Surrogate-model predictions

corundum (Al2O3), pair made of a substitutional Zr impurity at the Al site and a substitutional In impurity at the Al site (Zr_{Al}–In_{Al}) by estimated hybrid DFT (HSE06) → pairing energy for E_F = E_v + E_g/2 (energy cost of separating the pair) 0.09 eV
SiC (space group P63mc), Cr migration by the vacancy mechanism, 4H, on C's site, paired with a vacancy of C, charge +3 by estimated DFT (r2SCAN) → migration barrier 5.75 eV
polar orthorhombic HfO2 (space group Pca2_1, orthorhombic), V_{Hf}-mediated Ba_{Hf} diffusion, q=-6 by surrogate DFT (r2SCAN) → migration barrier 2.88 eV
zinc-blende GaAs, pair made of a substitutional Se impurity at the As site and a substitutional Al impurity at the Ga site (Se_{As}–Al_{Ga}) by ML-estimated hybrid DFT (HSE06) → pairing energy for neutral pair from neutral constituents (energy cost of separating the pair) 0.03 eV